Rough figures, taken from calculations and perturbed at random

approximate HSE06 gives S at a site normally held by O directly beside one Nb atom in place of a host Hf atom in monoclinic HfO2 (remark: Nb_Hf–S_O(+7) may not be converged; a level of Nb_Hf–S_O may be missing) an energy of the +7/+5 transition below the conduction band bottom of 4.52 eV.